Learned estimates of DFT results for possibly hypothetical materials (not simulated directly):

With ML-HSE, we obtain for cubic Co₄SnBr₈ in #216 a birefringence of 0.00.
With ML-r²SCAN, we obtain for hexagonal CaCrN₂ in #194 a Debye temperature of 824 K.
Calculations on monoclinic ordered Bi₂Te₀.₅S₂.₅ in #11 with ML-r²SCAN+rVV10 yield a mean sound speed of 1.7 km/s.
Calculations on BaCaIr in P21/m with ML-r²SCAN yield a density of 5.9 g/cm³.